Machine-learning estimates, not calculations

Compound; Symmetry; Case; Theory; Remark; Result
silicon-I; -; Ag_Si–Sn_Si; estimated HSE06; -; pair binding energy ((Ag_Si-Sn_Si) (q = +1) formed from Ag_Si (q = +1) + Sn_Si (q = 0), positive if bound) 0.34 eV
theta-aluminum oxide; -; Mg_Al–Mn_Al; ML-estimated HSE06; -; pair binding energy ((Mg_Al-Mn_Al) (q = -1) formed from Mg_Al (q = -1) + Mn_Al (q = 0), positive if bound) 0.14 eV
4H-silicon carbide; -; F_C–Cu_i; ML-HSE06; shallow levels aren't counted; (2+/4+) charge transition level above the VBM 0.16 eV
h-BN; P63/mmc; Ba on B's site next to Ta on B's site; ML-predicted HSE06; shallow levels aren't counted; (2+/3+) charge transition level above the VBM 0.27 eV
carbon; Fd-3m, no. 227; boron on a lattice site neighboring vanadium at an interstitial site; estimated HSE06; shallow levels aren't counted; (-/0) charge transition level above the VBM 4.86 eV
monoclinic hafnia; P2_1/c, no. 14; Ti_Hf–Be_i; ML-HSE06; -; pair binding energy ((Ti_Hf-Be_i) (q = +2) formed from Ti_Hf (q = 0) + Be_i (q = +2), positive if bound) 0.41 eV
InGaZnO4; P2/m; Zr on Zn's site next to interstitial H, an ordered alloy; ML-predicted HSE06; -; pair binding energy ((Zr_Zn-H_i) (q = +1) formed from Zr_Zn (q = +2) + H_i (q = +1) + 2 e⁻, positive if bound) -0.34 eV
beta-gallium(III) oxide; -; Cd_Ga–F_O; ML-HSE06; shallow levels aren't counted; (0/+) charge transition level above the VBM 0.53 eV
wurtzite aluminum nitride; -; Mo_Al–V_Al; surrogate HSE06; shallow levels aren't counted; (0/+) charge transition level above the VBM 1.68 eV
2H-tungsten disulfide; P6_3/mmc, no. 194; Mo_W–Zn_W; ML-estimated HSE06; shallow levels aren't counted; (-/0) charge transition level above the VBM 0.3 eV
monoclinic ZrO2; P21/c; Ca on Zr's site next to interstitial Co; ML-HSE06; shallow levels aren't counted; (2-/-) charge transition level above the VBM 4.35 eV
HZO; Pc, no. 7; interstitial manganese diffusion, ordered ferroelectric, q = +2; ML-estimated r²SCAN; -; migration barrier 2.34 eV
wurtzite zinc oxide; P6_3mc, no. 186; Ba_Zn–C_O; estimated HSE06; shallow levels aren't counted; (-/0) charge transition level above the VBM 2.07 eV
disilicon dinitride oxide; Cmc2_1, no. 36; interstitial tantalum diffusion, orthorhombic, q = +3; ML-estimated r²SCAN; -; migration barrier 1.22 eV
magnesium oxide; Fm-3m, no. 225; interstitial chromium diffusion, rock-salt, q = 0; ML-r²SCAN; -; migration barrier 0.74 eV
LaAlO3; R-3c; Si migration by the interstitial mechanism, rhombohedral, charge +4; ML-predicted r²SCAN; -; migration barrier 2.09 eV